Estimates for ideal, clean interfaces

ML-predicted r²SCAN+rVV10 gives Pm-3n W(100) on C2/c BiVO4(010) (remark: this method failed a lab check: work of separation) a work of separation of 2.47 J/m².